Surrogate-model predictions

1. HfZrO₄ in #7, beryllium-tantalum pair (Be_Hf–Ta_Hf), ordered alloy structure: estimated DFT-HSE06 E_bind for (Be_Hf-Ta_Hf)¹⁺ from Be_Hf⁰ + Ta_Hf¹⁺ (> 0 is attractive) 0.4 eV
2. hexagonal GaN, sulfur-yttrium pair (S_N–Y_Ga): ML-DFT-HSE06 E_bind for (S_N-Y_Ga)¹⁺ from S_N¹⁺ + Y_Ga⁰ (> 0 is attractive) -0.15 eV
3. C in Fd-3m, S on C's site next to interstitial Be: ML-estimated DFT-HSE06 (remark: shallow levels aren't counted) charge-state transition level (2+/1+) referenced to the VBM 2.24 eV
4. low quartz (SiO₂), selenium-oxygen pair (Se_O–Oᵢ): surrogate DFT-HSE06 E_bind for neutral pair from neutral constituents (> 0 is attractive) 2.48 eV
5. diamond cubic Si, phosphorus-palladium pair (P_Si–Pd_Si): ML-predicted DFT-HSE06 E_bind for neutral pair from neutral constituents (> 0 is attractive) 1.14 eV
6. 4H-SiC in #186, germanium-magnesium pair (Ge_C–Mg_C): surrogate DFT-HSE06 (remark: shallow levels aren't counted) charge-state transition level (2+/1+) under the CBM 2.47 eV
7. baddeleyite (ZrO₂), aluminum-sulfur pair (Al_Zr–S_O): ML-predicted DFT-HSE06 E_bind for Fermi level at the host's own trapped hole's level (> 0 is attractive) 3.16 eV
8. diamond-cubic Ge, V_Ge-mediated Se_Ge diffusion, q = +1: ML-DFT-HSE06 migration barrier 1.48 eV
9. corundum Al₂O₃, V_O-mediated I_O diffusion, q = -1: ML-predicted DFT-r2SCAN migration barrier 5.16 eV
10. zircon-type ZrSiO₄, palladium interstitial migration, q = 0: estimated DFT-r2SCAN migration barrier 0.12 eV
11. ferroelectric orthorhombic HfO₂, sulfur-tungsten pair (S_O–W_Hf): estimated DFT-HSE06 (remark: shallow levels aren't counted) charge-state transition level (4-/5-) referenced to the VBM 5.88 eV
12. rutile GeO2 in P42/mnm, Na on Ge's site next to Si on Ge's site: estimated DFT-HSE06 E_bind for (Na_Ge-Si_Ge)³⁻ from Na_Ge³⁻ + Si_Ge⁰ (> 0 is attractive) 0.17 eV
13. fcc Ir, V_Ir-mediated Ga_Ir diffusion: estimated DFT-r2SCAN migration barrier 2.38 eV
14. cubic Sc₂O₃ in #206, aluminum-sulfur pair (Al_Sc–S_O): surrogate DFT-HSE06 E_bind for (Al_Sc-S_O)⁴⁺ from Al_Sc⁰ + S_O⁴⁺ (> 0 is attractive) 1.61 eV
15. zinc-blende AlAs, V_As-mediated P_As diffusion, q = +1: ML-estimated DFT-r2SCAN migration barrier 2.5 eV
16. CuAu-type InGaAs₂, zinc-chromium pair (Zn_In–Crᵢ), ordered alloy structure: ML-DFT-HSE06 E_bind for Fermi energy at the valence band edge (> 0 is attractive) 0.83 eV
17. zinc-blende SiGe in F-43m, Ga on Ge's site next to Se on Si's site, an ordered alloy: ML-predicted DFT-HSE06 E_bind for (Ga_Ge-Se_Si)⁰ from Ga_Ge¹⁻ + Se_Si¹⁺ (> 0 is attractive) 0.74 eV
18. Si2N2O in Cmc21, Fe migration by the interstitial mechanism, orthorhombic, charge +3: surrogate DFT-r2SCAN migration barrier 0.74 eV
19. ZB GaAs, lanthanum-oxygen pair (La_Ga–O_As): ML-predicted DFT-HSE06 E_bind for Fermi energy at the valence band edge (> 0 is attractive) 1.07 eV
20. 2H-WSe₂, complex formed by chromium at an interstitial site and vanadium at an interstitial site: estimated DFT-HSE06 (remark: shallow levels aren't counted) charge-state transition level (1+/0) referenced to the VBM 1.28 eV
21. ZnTe in F-43m, Ti on Zn's site next to interstitial Li: ML-estimated DFT-HSE06 E_bind for (Ti_Zn-Liᵢ)³⁺ from Ti_Zn²⁺ + Liᵢ¹⁺ (> 0 is attractive) -0.64 eV
22. wurtzite BeO, phosphorus-vacancy pair (P_O–V_O): ML-estimated DFT-HSE06 E_bind for neutral pair from neutral constituents (> 0 is attractive) 2.18 eV
23. Y3Al5O12 in Ia-3d, As migration by the vacancy mechanism, garnet, on O's site, paired with a vacancy of O, charge -1: surrogate DFT-HSE06 migration barrier 3.71 eV
24. cubic GaSb, sulfur-sulfur pair (S_Sb–S_Sb): estimated DFT-HSE06 E_bind for (S_Sb-S_Sb)²⁺ from S_Sb¹⁺ + S_Sb¹⁺ (> 0 is attractive) -0.05 eV